Approximate values from a learned model for known or invented materials (not calculations)

Compound; Symmetry; Case; Method; Remark; Result
monoclinic Ag2ZnGeSe2S2; C2; As substitutional on Se, under the most favorable growth conditions for the defect; ML-r2SCAN with HSE06 band edges; further charges may be stable; formation energy with the Fermi level at midgap 0.97 eV
orthorhombic WMoO6; Amm2; N substitutional on O; an ML model of the study of a defect (r2SCAN, against HSE06's band edges); further charges may be stable; defect formation energy E_f (EF at midgap, most favorable chemical potentials) 3.56 eV
cubic In7AlSb8; F-43m; Pd in an interstitial position; an ML model of the study of a defect (r2SCAN+rVV10, against HSE06's band edges); further charges may be stable; defect formation energy E_f (EF at midgap, most favorable chemical potentials) 1.63 eV
orthorhombic lanthanum rhodium oxide; -; Cl substitutional on O, under the most favorable growth conditions for the defect; ML-r2SCAN with HSE06 band edges; further charges may be stable; formation energy with the Fermi level at midgap 2.53 eV
orthorhombic magnesium ditantalate (MgTa2O6); Pbcn; Yb substitutional on Mg, under the most favorable growth conditions for the defect; ML-r2SCAN with HSE06 band edges; further charges may be stable; formation energy with the Fermi level at midgap -0.40 eV
rhombohedral Cs2NaAl3F12; R-3m; Na vacancy, under the most favorable growth conditions for the defect; ML-r2SCAN with HSE06 band edges; further charges may be stable; formation energy with the Fermi level at midgap -0.90 eV
cubic Be27TeS26; F-43m; N substitutional on S, under the most favorable growth conditions for the defect; ML-r2SCAN+rVV10 with HSE06 band edges; further charges may be stable; formation energy with the Fermi level at midgap 1.01 eV
NH4BePO4; P1; interstitial N, in the growth that favours it most; ML-r2SCAN with HSE06 band edges; further charges may be stable; formation energy with the Fermi level at midgap 4.09 eV
Sb2TeSe2; R3m; O on Sb's site; an ML model of the study of a defect (r2SCAN+rVV10, against HSE06's band edges); further charges may be stable; defect formation energy E_f (EF at midgap, most favorable chemical potentials) 0.96 eV
monoclinic CdZn2S3; Cc; H in an interstitial position, under the most favorable growth conditions for the defect; ML-r2SCAN with HSE06 band edges; further charges may be stable; formation energy with the Fermi level at midgap 1.67 eV
α-cristobalite gallium(III) phosphate; -; P-on-Ga antisite, under the most favorable growth conditions for the defect; ML-r2SCAN with HSE06 band edges; further charges may be stable; formation energy with the Fermi level at midgap 0.91 eV
triclinic AgC4NH3I; P-1; C self-interstitial, under the most favorable growth conditions for the defect; ML-r2SCAN+rVV10 with HSE06 band edges; further charges may be stable; formation energy with the Fermi level at midgap 3.19 eV
monoclinic YAg2SbS4; P2/m; Ag-on-S antisite, under the most favorable growth conditions for the defect; ML-r2SCAN+rVV10 with HSE06 band edges; further charges may be stable; formation energy with the Fermi level at midgap 1.48 eV
tetragonal AgHg2AlS4; I-42m; La substitutional on Hg, under the most favorable growth conditions for the defect; ML-r2SCAN with HSE06 band edges; further charges may be stable; formation energy with the Fermi level at midgap 0.72 eV
Pb5SiIn4O15; Cmm2; Co on Si's site, in the growth that favours it most; ML-r2SCAN with HSE06 band edges; further charges may be stable; formation energy with the Fermi level at midgap 0.75 eV
tetragonal zinc gallium telluride (ZnGa2Te4); I-4; Te-on-Ga antisite, under the most favorable growth conditions for the defect; ML-r2SCAN+rVV10 with HSE06 band edges; further charges may be stable; formation energy with the Fermi level at midgap 1.58 eV